## LiCu2SbS4 (P4/mmm)
ML-r²SCAN results
mean linear CTE at 300 K: 17.8 ppm/°C

## C13H6S12 (P-1)
ML-r²SCAN+rVV10 results
predicted band-gap energy: 1.16 eV